Provenance: each value below was estimated by a machine-learned model emulating the named method, and none was calculated or measured. Some random noise has been added.

Within the ML-estimated r2SCAN approximation, the energy of segregation (dopant at the optimal interface site minus dopant in the semiconductor) for interstitial hafnium at the buried interface of Pd (fcc)-covered Si(110) (remark: an idealized interface) takes the value -3.0 eV.
ML-estimated HSE06 puts the binding energy of the complex (positive means attraction) for neutral pair from neutral constituents for a Se–Se defect pair (Se_O–Se_O) in zircon (ZrSiO4) at about -0.2 eV.
The short answer is that the ML-estimated r2SCAN+rVV10 interfacial work of separation for Sn(100) deposited over zirconium at a dose of 1.4e15 cm^-2 on ZrSiO₄(101) (remark: this method failed a lab check: a work of adhesion's change between two substrates) is about 2.0 J m⁻².
We consider V_In–Hf_Ga in CuAu-I ordered In₀.₅Ga₀.₅As (long-range-ordered alloy), for which the ML-estimated HSE06 binding energy (positive if they attract) (between neutral defects) is 0.8 eV.
Note that the ML-estimated HSE06 binding energy (positive if they attract) (between neutral defects) for the lanthanum-vacancy pair (La<sub>Ce</sub>–V<sub>Ce</sub>) in fluorite cerium(IV) oxide is about -0.1 eV.
Within ML-estimated HSE06, the binding energy Eb (neutral defects, positive if bound) for the Fe_{Ge}–Ni_{i} complex in zinc-blende Si0.5Ge0.5 (F-43m, alloy with ordered site occupancy) comes to 1.7 eV.
Result for B on Si's site next to Nb on Si's site in diamond cubic Si (Fd-3m), ML-estimated HSE06 level, binding energy (positive if they attract) (between neutral defects): 1.8 eV.
For Pd(111) in contact with Hf-terminated SrHfO₃(101) across an interface containing phosphorus at a coverage of 0.76 ML (remark: this method failed a lab check: a work of adhesion's change between two substrates), ML-estimated r2SCAN+rVV10 gives the relaxed interfacial work of separation as 0.48 J m⁻².
System: Cd(0001) on LiNbO₃(112̄0) with 4.9e14 titanium atoms per square centimetre where the two meet (remark: not checked against measurements); functional: ML-estimated r2SCAN; relaxed separation work (lower of the values for leaving the impurity on the film or on the substrate): 0.5 J m⁻².
The ML-estimated HSE06 binding energy of the complex (energy cost of separating the pair) for neutral defects for the vanadium interstitial neighboring the Mo interstitial in gallium arsenide is about 1.66 eV.
The segregation energy per atom (most stable interface position minus a position inside the semiconductor) for one indium atom in place of a host Si atom located at the Si(111)/ScNi₂Ga boundary (remark: an idealized interface), according to ML-estimated r2SCAN, is -1.8 eV.
Turning to Tl(0001) on α-cristobalite-type SiO₂(001) with 0.92 ML of titanium between them (remark: this method failed a lab check: a work of adhesion's change between two substrates), the ML-estimated r2SCAN+rVV10 relaxed work of separation amounts to 1.93 J m⁻².
We consider Mn_i–Hf_i in rutile titanium dioxide (P42/mnm, #136), for which the ML-estimated HSE06 Eb for neutral pair from neutral constituents (positive if bound) is about -1.00 eV.
If ML-estimated HSE06 is used for the Au$_{Si}$-V$_{C}$ complex in 4H-SiC, the resulting binding energy (positive if they attract) (between neutral defects) is about 5.61 eV.
As for the Sc interstitial neighboring substitutional As on the S site in zinc blende ZnS (F-43m, cubic), the binding energy for neutral pair from neutral constituents (positive = bound) with ML-estimated HSE06 comes out at about 4.3 eV.
The ML-estimated r2SCAN relaxed work of separation (impurity left on the energetically preferred surface) for a film of CuZn(110) on Mg-terminated KMgF₃(001) with 0.56 ML of chlorine at the interface (remark: not checked against measurements) is 0.1 J m⁻².
Going by ML-estimated r2SCAN+rVV10, the film-substrate work of separation (including relaxation, with the impurity remaining on the surface where it is more stable) for Cu(001) deposited over 11.6 atoms of boron per square nanometre on W₅Si₃(101) (remark: this method has passed no lab check, and failed one on pairs that react) should be about 3.3 J m⁻².
Density functional theory with ML-estimated HSE06 puts the binding energy (positive if they attract) (between neutral defects) for the Ca–Li complex (Ca_Ge–Liᵢ) in α-quartz GeO₂ at 5.4 eV.
